{"formula": "Fd-3m CoCr2O4(100) on I-42d ZnSnSb2(100)", "xc": "ML-r²SCAN+rVV10", "remark": "this method failed a lab check", "work of separation [J/m²]": 1.17}
{"formula": "a-SiO2 with a HfSr metal gate", "xc": "ML-DFT (r2SCAN)", "remark": "a learned potential made the glass", "unrelaxed work of separation [J/m²]": 2.74}
{"formula": "YZr4Zn5", "sg": "P4/mmm", "xc": "ML-DFT (r2SCAN)", "predicted band gap [eV]": 0.00}
{"formula": "KRh2GeIn", "sg": "Cmcm", "xc": "ML-DFT (r2SCAN)", "bulk modulus [GPa]": 49.3}
{"formula": "MgNi2(AsO)2(NbO4)4", "sg": "Pmc21", "xc": "ML-hybrid DFT (HSE06)", "predicted band gap [eV]": 3.61}
{"formula": "NiScON", "sg": "P4/mmm", "xc": "ML-DFT (r2SCAN)", "bulk modulus [GPa]": 215}
{"formula": "tetragonal SrHBr(001) on orthorhombic LaBO3(101)", "xc": "ML-r²SCAN+rVV10", "remark": "this method failed a lab check", "work of separation [J/m²]": 0.39}
{"formula": "Au2Si2SeS", "sg": "Pmm2", "xc": "ML-DFT (r2SCAN)", "bulk modulus [GPa]": 49.3}
{"formula": "Li4MgSr3N4", "sg": "P-43m", "xc": "ML-hybrid DFT (HSE06)", "predicted band gap [eV]": 2.31}
{"formula": "K3Rb3Zn4Cu2F18", "sg": "P-1", "xc": "ML-DFT (r2SCAN)", "predicted band gap [eV]": 1.32}
{"formula": "Ta4VC5", "sg": "I4/m", "case": "(310) surface", "xc": "ML-DFT-PBEsol", "work function [eV]": 3.81}
{"formula": "Na3Ba3GaAs4", "sg": "P63mc", "xc": "ML-r²SCAN+rVV10", "energy of formation [eV per atom]": -1.01}